Task: estimate the ML-r2SCAN with HSE06 band edges result for a Zr antisite on the Ca site (Zr$_{\mathrm{Ca}}$) in Ca1 O8 W1 Zr2 (space group Cmmm) (in the growth that favours it most) (remark: further charges may be stable).
Answer: ΔH$_f$ (E$_F$ = E$_{VBM}$ + E$_g$/2) -2.26 eV

Q: What does ML-r2SCAN+rVV10 with HSE06 band edges give for an O-for-Br substitution (O$_{\mathrm{Br}}$) in Br3 In1 K1 (space group P$\bar{3}$) (in the growth that favours it most) (remark: further charges may be stable)?
A: The ΔH$_f$ (E$_F$ = E$_{VBM}$ + E$_g$/2) is 1.63 eV.

Q: What does an ML model of the study of a defect (r2SCAN, against HSE06's band edges) give for a Ga-for-Si substitution (Ga$_{\mathrm{Si}}$) in ordered Cd$_{0.5}$Zn$_{0.5}$SiP$_2$ (space group I$\bar{4}$) (remark: further charges may be stable)?
A: The E$_f$(defect) at E$_F$ = (E$_V$ + E$_C$)/2 for the most favorable chemical potentials is 0.23 eV.

Task: estimate the ML-r2SCAN with HSE06 band edges result for N on O's site in MgSeO3 (space group R-3c) (in the growth that favours it most) (remark: further charges may be stable).
Answer: ΔH$_f$ (E$_F$ = E$_{VBM}$ + E$_g$/2) 3.56 eV

Task: estimate the ML model of the study of a defect (r2SCAN, against HSE06's band edges) result for a Cl-for-O substitution (Cl$_{\mathrm{O}}$) in Hf2 O7 Sc2 (space group C2/m) (remark: further charges may be stable).
Answer: E$_f$(defect) at E$_F$ = (E$_V$ + E$_C$)/2 for the most favorable chemical potentials 0.00 eV

Q: What does ML-r2SCAN+rVV10 with HSE06 band edges give for an Ag-site vacancy (V$_{\mathrm{Ag}}$) in ordered AgAlTe$_{1.5}$Se$_{0.5}$ (space group C2) (in the growth that favours it most) (remark: further charges may be stable)?
A: The ΔH$_f$ (E$_F$ = E$_{VBM}$ + E$_g$/2) is -0.11 eV.

Task: estimate the ML-r2SCAN with HSE06 band edges result for interstitial H in ScNbO4 (space group P2/c) (in the growth that favours it most) (remark: further charges may be stable).
Answer: ΔH$_f$ (E$_F$ = E$_{VBM}$ + E$_g$/2) 0.10 eV

Task: estimate the ML-r2SCAN with HSE06 band edges result for an interstitial Li atom (Li$_{\mathrm{i}}$) in beryllium telluride (space group P6$_3$mc) (in the growth that favours it most) (remark: further charges may be stable).
Answer: ΔH$_f$ (E$_F$ = E$_{VBM}$ + E$_g$/2) 1.53 eV